Surrogate-model predictions for possibly hypothetical materials (not first-principles results)

We ran ML-r2SCAN on Sc₂Al₂Ga₂NiPd [No. 4] and found that its shear sound velocity is 3.3 km s⁻¹.
When ScTaGe₄ [No. 38] is calculated with ML-r2SCAN, the shear sound velocity is 3.1 km s⁻¹.
When AuCo4Cu [R-3m] is calculated with ML-r2SCAN, the shear sound velocity is 2.5 km s⁻¹.
We ran ML-r2SCAN+rVV10 on BaAg₂GeS₄ [No. 23] and found that its shear sound velocity is 1.9 km s⁻¹.
We ran ML-r2SCAN on ScSr [No. 113] and found that its shear sound velocity is 2.1 km s⁻¹.
When MnNb₈Al₈Co₈Rh₇ [No. 216] is calculated with ML-r2SCAN, the shear sound velocity is 3.4 km s⁻¹.
We ran ML-r2SCAN on Zr₄C₂OP [No. 10] and found that its shear sound velocity is 4.5 km s⁻¹.
When TaTiFe₁₃Re₃Pd₆ [No. 123] is calculated with ML-r2SCAN, the shear sound velocity is 2.6 km s⁻¹.
When Ba2InAg7Bi3Pt [Pmmm] is calculated with ML-r2SCAN, the shear sound velocity is 1.5 km s⁻¹.
We ran ML-r2SCAN on Co₂Ni₃Bi₅B₅ [No. 15] and found that its shear sound velocity is 2.0 km s⁻¹.
When Fe₄Ru₈VSi₃ [No. 166] is calculated with ML-r2SCAN, the shear sound velocity is 3.8 km s⁻¹.
When MgMoSi₂Se₆ [No. 15] is calculated with ML-r2SCAN+U, the shear sound velocity is 2.2 km s⁻¹.
We ran ML-r2SCAN on Na₂AgSb [No. 63] and found that its shear sound velocity is 1.9 km s⁻¹.
When Y₂Ta₄AgGa₃ [No. 115] is calculated with ML-r2SCAN, the shear sound velocity is 2.0 km s⁻¹.
When Hf6AsAuO12 [P63/mmc] is calculated with ML-r2SCAN, the shear sound velocity is 2.5 km s⁻¹.
When Li2CuAsS4 [I-42m] is calculated with ML-r2SCAN+rVV10, the shear sound velocity is 2.6 km s⁻¹.
When ZrFeRuP₂ [No. 81] is calculated with ML-r2SCAN, the shear sound velocity is 3.4 km s⁻¹.
We ran ML-r2SCAN on Ga₇Sn₆ [No. 166] and found that its shear sound velocity is 1.4 km s⁻¹.
When Ba₃AgIn₂ [No. 65] is calculated with ML-r2SCAN, the shear sound velocity is 1.5 km s⁻¹.
When La4Nb4PtRh2Au6 [P-6m2] is calculated with ML-r2SCAN, the shear sound velocity is 1.7 km s⁻¹.
We ran ML-r2SCAN on Ti5Mn16AgRu6 [Fm-3m] and found that its shear sound velocity is 3.0 km s⁻¹.
When C₁₂H₁₁NO₆ [No. 2] is calculated with ML-r2SCAN, the shear sound velocity is 2.0 km s⁻¹.
When SrZnNiF₆ [No. 102] is calculated with ML-r2SCAN+U, the shear sound velocity is 2.4 km s⁻¹.
When AlGaSbAs [P-4m2] is calculated with ML-r2SCAN+rVV10, the shear sound velocity is 2.8 km s⁻¹.